Machine-learned estimates follow: all values approximate what the named method would give, and none is a calculation or measurement. Some random noise has been added.

The ML-predicted DFT-r2SCAN prediction for the best-site segregation energy (interface minus semiconductor interior) of S at an interstitial site at the buried interface of alpha-FeSi2 (tetragonal)-covered Si(001) (remark: an idealized interface) is about -2.47 eV.
Next is a Hf_Ga-v_Ga pair in GaP (gallium phosphide), where ML-predicted DFT-HSE06 puts the binding energy (positive if they attract) (between neutral defects) at 1.9 eV.
ML-predicted DFT-r2SCAN puts the segregation energy per dopant atom for substitutional Be on the Si site located at the Si(001)/Ho2Si2O7 boundary (remark: an idealized interface; a learned potential made the glass) at -0.5 eV.
If you need the binding energy (positive if they attract) (between neutral defects) for the complex formed by the Ag interstitial and a Cu substitutional (Ag_i–Cu_Ge) in diamond-cubic Ge, ML-predicted DFT-HSE06 gives 1.3 eV.
ML-predicted DFT-r2SCAN relaxed work of adhesion for Cd(0001) bonded to NiGe(111) with 1.2e15 atoms/cm² of S in between (remark: not checked against measurements): about 0.84 J m-2.
ML-predicted DFT-HSE06 predicts the E_bind (isolated defects minus complex) for neutral defects for the Ba–Sb complex (Ba_{Sr}–Sb_{O}) in tetragonal TiSrO3 (I4/mcm) to be 0.3 eV.
In the ML-predicted DFT-HSE06 description of the Ta-La pair (Taᵢ–La_{Si}) in Si, the binding energy E_b (energy released on pairing) for neutral pair from neutral constituents is 2.44 eV.
For reference, the ML-predicted DFT-HSE06 total association energy (energy released when the vacancy and all dopants come together, all species neutral) for the Be3GeV complex in diamond cubic elemental silicon is 5.1 eV.
Checked the ML-predicted DFT-HSE06 neutral complex binding energy for one Na atom adsorbed on the sheet with an adsorbed Ru atom as its nearest neighbour in MoS2 monolayer and got 1.3 eV.
The value we adopt for the ML-predicted DFT-r2SCAN dopant segregation energy (positive if the dopant prefers the semiconductor interior to every interface site) of an extra Cu atom between lattice sites located at the SiGe(110)/Hf5Ga3 boundary (remark: an idealized interface) is about -1.8 eV.
The ML-predicted r2SCAN+rVV10 number for the interfacial work of separation (both surfaces relaxed, impurity retained by the one that binds it more strongly) of the Cr(110)/ZrN(110) boundary decorated with 13.5 atoms/nm² of B (remark: this method has passed no lab check, and failed one on pairs that react) is about 4.5 J m-2.
For a system consisting of an extra Ni atom between lattice sites bound to a vacancy with four Zn on neighbouring lattice sites in diamond-cubic germanium (remark: all defects neutral), the ML-predicted DFT-HSE06 stepwise interstitial binding energy is about 1.56 eV.
Our ML-predicted DFT-r2SCAN estimate of the interfacial dopant segregation energy for the Te_Si substitutional defect placed at the HfB2-on-Si(001) interface (remark: an idealized interface) is -2.0 eV.
Question: For In substituting for Ge in the interfacial region of CaSi (CrB type)/Ge(110) (remark: an idealized interface), what is the interfacial segregation energy (energy at the preferred interface site, taking the semiconductor interior as zero) in ML-predicted DFT-r2SCAN? Answer: -0.1 eV.
